None of the values below was calculated or measured; each is a machine-learned estimate of what the named method would yield. Some random noise has been added.

Evaluating the binding energy (positive if they attract) (between neutral defects) for Ag on Ga's site next to W on Ga's site in wurtzite GaN (P63mc) with estimated HSE06 gives 1.7 eV.
With the estimated r2SCAN functional, the relaxed separation work (lower of the values for leaving the impurity on the film or on the substrate) for the interface between TiN(001) and WC-ended ζ-Fe2N-type W2C(110) containing 7.5e14 zirconium atoms per square centimetre (remark: not checked against measurements) works out to 1.5 J/m^2.
For the Li_Al–Cl_O center in rhombohedral perovskite AlLaO3, the pair binding energy (> 0 is attractive) for neutral pair from neutral constituents expected from estimated HSE06 is 5.10 eV.
Going by estimated HSE06, the Eb (> 0 is attractive) for neutral defects for C on a lattice site next to N on a lattice site (C_Ge–N_Ge) in diamond-cubic Ge should be 0.8 eV.
This section concerns the VSi2/Ge(001) heterointerface hosting platinum at an interstitial site (remark: an idealized interface), whose interfacial dopant segregation energy in estimated r2SCAN is about -3.2 eV.
We consider the Rh(111)-on-HfO2(001) (tetragonal zirconia type) interface carrying 7.9e14 atoms/cm² of boron (remark: this method failed a lab check: a work of adhesion's change between two substrates), for which the estimated r²SCAN+rVV10 relaxed work of separation (cost per unit area of detaching the film, with the impurity on the more favourable face) is 2.23 J/m^2.
We consider Y on Ge(111) with substitutional bismuth on the Ge site at the interface (remark: an idealized interface), for which the estimated r2SCAN energy of segregation (dopant at the optimal interface site minus dopant in the semiconductor) is about -1.61 eV.
For a single silver interstitial trapped by the vacancy-centred Be3V cluster in diamond-cubic Ge (Fd-3m) (remark: all defects neutral), we find the estimated HSE06 incremental interstitial binding energy to be about 3.50 eV.
Estimated r2SCAN | nickel at an interstitial site at the junction of BeAu and Si(111) (remark: an idealized interface) | segregation energy (energy change on moving the dopant from inside the semiconductor to its most stable interface site) | -0.86 eV
What does estimated r2SCAN give for the dopant segregation energy (positive if the dopant prefers the semiconductor interior to every interface site) of the LaIr2 (relaxed from COD 2310884)/Si(110) heterointerface hosting one palladium atom in an interstitial position (remark: an idealized interface)? -2.2 eV.
What does estimated r²SCAN+rVV10 give for the relaxed work of separation (cost per unit area of detaching the film, with the impurity on the more favourable face) of TaN(10-10) (tungsten carbide type) coated with Sn(100), with 13.2 chlorine atoms per square nanometre at the boundary (remark: this method has passed no lab check, and failed one on pairs that react)? about 1.15 J/m^2.
According to estimated HSE06, the interstitial-to-cluster binding energy for one platinum atom in an interstitial position bound to a complex of one vacancy and two As on adjoining lattice sites in diamond cubic Si (Fd-3m, cubic) (remark: all defects neutral) equals 3.74 eV.
The estimated r2SCAN result for the interfacial segregation energy of phosphorus substituting for Si at the TaB/Si(110) interface (remark: an idealized interface) is -1.2 eV.
Note that the estimated HSE06 cluster binding energy (isolated neutral vacancy and dopants minus the neutral cluster) for the dopant-decorated vacancy AsSe2V in Si is about 7.10 eV.
For reference, the estimated r²SCAN+rVV10 work of separation for the Ni(111)/TaN(001) (rock salt type) interface with magnesium at an areal density of 3.1 nm^-2 (remark: this method has passed no lab check, and failed one on pairs that react) is 2.3 J/m^2.
The short answer is that the estimated r2SCAN segregation energy for a-TiO2 on Si(001) with the titanium interstitial at the interface (remark: an idealized interface; a learned potential made the glass) is about -2.1 eV.
The table lists the estimated HSE06 binding energy (positive if they attract) (between neutral defects) for a chlorine-on-carbon substitution neighboring a bromine-on-carbon substitution in zinc-blende SiC as about -0.2 eV.
Within the estimated r2SCAN approximation, the best-site segregation energy for nitrogen substituting for Si sitting between the Nb2Se3 film and the Si(110) surface (remark: an idealized interface) takes the value about -2.8 eV.
